{"formula": "Bi3IrBa", "sg": "Pmn2_1", "xc": "ML-DFT-r2SCAN", "ρλ product along the least favorable axis [×10⁻¹⁶ Ω m²]": 33.1}
{"formula": "HoIrPb", "sg": "P-62m", "xc": "ML-DFT-r2SCAN", "remark": "probably metallic, and in good metals electrons carry most of the heat", "κ_L,min [W/(m·K)]": 0.489}
{"formula": "Ga3Zn3Zr4HfCa3", "sg": "Cm", "xc": "ML-DFT-r2SCAN", "intensity reflection coefficient at 550 nm [%]": 52.5}
{"formula": "AlAsO3", "sg": "P2_1/c", "xc": "ML-r2SCAN+rVV10", "vib. free energy (100 K) [meV/atom]": 78.4}
{"formula": "InCd2O6As", "sg": "Cmc2_1", "xc": "ML-DFT-r2SCAN", "density [g/cm^3]": 6.17}
{"formula": "Au3K5Cs2", "sg": "Cmc2_1", "xc": "ML-r2SCAN+rVV10", "modulus of hydrostatic compression [GPa]": 9}
{"formula": "VCrCo2", "sg": "Fm-3m", "xc": "ML-DFT-r2SCAN", "intensity reflection coefficient at 450 nm [%]": 62.8}
{"formula": "VGa3Ir3W", "sg": "P4/mmm", "xc": "ML-DFT-r2SCAN", "Im(ε) at 633 nm": 25.9}
{"formula": "CrMo3Ti2C6", "sg": "Cmm2", "xc": "ML-DFT-r2SCAN", "intensity reflection coefficient at 450 nm [%]": 48.6}
{"formula": "MnUO2", "sg": "Pnma", "xc": "ML-DFT-r2SCAN", "largest magnetic moment from the spin density integrated over an atomic sphere [Bohr magnetons]": 3.73}
{"formula": "K3CsS2", "sg": "P-4m2", "xc": "ML-r2SCAN+rVV10 shifted to the HSE06 gap", "n at 589 nm": 1.86}
{"formula": "Y8Ge3AsS4", "sg": "R-3m", "xc": "ML-DFT-r2SCAN", "Fermi-level density of states [per eV per atom]": 0.168}